ML-r²SCAN predicts that Zr3WN6 (space group Ibca) has an E_f of -1.40 eV atom⁻¹.